Provenance: each value below was estimated by a machine-learned model emulating the named method, and none was calculated or measured. Some random noise has been added.

In the case of a complex of Mg on the Mo sublattice and an extra Cr atom on the monolayer at nearest-neighbour separation in MoSe2 monolayer, the neutral complex binding energy from estimated DFT-HSE06 is 2.3 eV.
The estimated r2SCAN+rVV10 value of the relaxed work of adhesion for Rh(001) on Ti2N(111) (anti-rutile type) with an amount of F equivalent to 1 ML trapped beneath the film (remark: this method has passed no lab check, and failed one on pairs that react) is 0.7 J m⁻².
The entry for an overlayer of Ni(001) on LiTaO3(11-20) (lithium niobate type) with N at a dose of 4.9e14 cm^-2 at the buried interface (remark: not checked against measurements) records the estimated DFT-r2SCAN relaxed separation work as 1.1 J m⁻².
The value we adopt for the estimated DFT-r2SCAN interfacial segregation energy (energy at the preferred interface site, taking the semiconductor interior as zero) of the Ta interstitial at the interface of Si(111) with an overlayer of YGa (remark: an idealized interface) is about -3.2 eV.
If you need the binding energy (positive if they attract) (between neutral defects) for a defect pair of a C atom occupying a Te lattice site and a Pd atom occupying a Cd lattice site (C_Te–Pd_Cd) in zinc-blende cadmium telluride (F-43m, No. 216), estimated DFT-HSE06 gives 1.16 eV.
The estimated DFT-r2SCAN prediction for the interfacial dopant segregation energy of Sn on a host lattice site where PdIn meets Ge(001) (remark: an idealized interface) is -0.8 eV.
Evaluating the binding energy (positive if they attract) (between neutral defects) for the tantalum-iron pair (Ta_i–Fe_Ge) in diamond-cubic germanium (Fd-3m, no. 227) with estimated DFT-HSE06 gives about 2.5 eV.
Modelling a Mn-for-Si substitution complexed with a Se-for-C substitution in 3C-SiC with estimated DFT-HSE06, one finds that the binding energy (neutral defects, positive = bound) is 2.7 eV.
For a system consisting of Ag on Si's site next to interstitial Au in beta-Si3N4 (P63/m), the estimated DFT-HSE06 pair binding energy (neutral defects, energy released on pairing) is about 2.2 eV.
The estimated DFT-HSE06 number for the incremental binding energy (separate cluster and interstitial minus the combined complex, all neutral) of a single Al interstitial attached to the Te2V complex in diamond cubic silicon is about 3.60 eV.
What does estimated DFT-HSE06 give for the binding energy of the complex for neutral pair from neutral constituents (energy released on pairing) of the Au(i)-Si(O) associate in beta-gallium oxide? 0.9 eV.
The estimated r2SCAN+rVV10 result for the impurity-modified work of separation of an overlayer of TiN(001) on ThO2(110) (fluorite type) with 12.1 atoms of O per square nanometre at the buried interface (remark: this method failed a lab check: a work of adhesion's change between two substrates) is 0.28 J m⁻².
If you need the pair binding energy (isolated defects minus complex) for neutral pair from neutral constituents for the Co_Ga–Cuᵢ complex in GaN, estimated DFT-HSE06 gives 1.6 eV.
For reference, the estimated DFT-r2SCAN segregation energy (best interface site versus semiconductor bulk, negative values favour pile-up) for the Mo2C (ζ-Fe2N type)/Si(110) interface with a substitutional Be atom (remark: an idealized interface) is -1.73 eV.
System: the N interstitial bound to a monovacancy with four B substituted in its first shell in diamond-cubic Ge (Fd-3m); functional: estimated DFT-HSE06; neutral-interstitial binding energy: about 4.1 eV.
